Properties predicted by machine learning

Compound; Space group; Method; Solar absorptance α_s (opaque) [%]
monoclinic Pd3LaSb; P21/m, #11; ML-r²SCAN; 46.7
cubic YAlCo2; Fm-3m, #225; ML-r²SCAN; 46.0
Sc10Os4Te3; I4/mmm; ML-r²SCAN; 54.0
rhombohedral CaYCu4In2; R-3m, #166; ML-r²SCAN; 35.4
monoclinic As3Se2; C2/m, #12; ML-r²SCAN; 55.0
Ta5Ru6Pt; Immm; ML-r²SCAN; 42.6
Ta12Ti5V2Fe4As; F-43m; ML-r²SCAN; 38.6
tetragonal Sr4Zn3Co; P4/mmm, #123; ML-r²SCAN; 35.9
Sc4Cr4Pt4Rh3O; R3; ML-r²SCAN; 43.7
orthorhombic Zr2TiRh5; Pbam, #55; ML-r²SCAN; 43.1
tetragonal Ca5Ag2Ga; I4/mcm, #140; ML-r²SCAN; 31.2
MgPdSi; P21/c; ML-r²SCAN; 40.5
tetragonal Rh4AgZnCu2; P4/mmm, #123; ML-r²SCAN; 30.2
monoclinic Mg8NbAs2; C2/m, #12; ML-r²SCAN; 45.8
hexagonal CaInGa3Ru; P-6, #174; ML-r²SCAN; 43.4
monoclinic La8C4Se3S; C2, #5; ML-r²SCAN; 69.5